Surrogate-model predictions

Calculations on Pd$_{2}$B (110) (Pnnm) on a GaN (110) (F$\bar{4}$3m) substrate with surrogate r2SCAN+rVV10 (remark: this method failed a lab check: work of separation) yield a work of separation of 1.67 J/m². With surrogate r2SCAN+rVV10, we obtain for TbTe (100) (Fm$\bar{3}$m) on an AuI (001) (P4$_{2}$/ncm) substrate (remark: this method failed a lab check: work of separation) a work of separation of 0.62 J/m².